La6Sc9Mn3Al8 (Imm2, #44)
functional: ML-r2SCAN meta-GGA
elastic modulus c13: 34 GPa

Ba18Ca3Mg6Zn7 (I4/mmm, #139)
functional: ML-r2SCAN meta-GGA
AU: 0.280

Ca10Mg5Al3Ga2 (C2/c, #15)
functional: ML-r2SCAN meta-GGA
resistivity × MFP, worst axis: 46.1 ×10⁻¹⁶ Ω m²

MgCu3Pd4Pt8 (Pmmn, #59)
functional: ML-r2SCAN meta-GGA
atomic volume: 14.5 A^3/atom

Tb7MnBr12 (R-3, #148)
functional: ML-r²SCAN+rVV10
phonon free energy at 200 K: -18.4 meV per atom

Mg2NiAgIn4 (Amm2, #38)
functional: ML-r2SCAN meta-GGA
Fermi-level density of states: 0.306 per eV per atom

Ba2GaInSb (Pmmn, #59)
functional: ML-r²SCAN+rVV10
K: 31 GPa

BaRhPdGe2 (I-4m2, #119)
functional: ML-r2SCAN meta-GGA
reflectivity at the bottom of the spectral dip: 35.5 %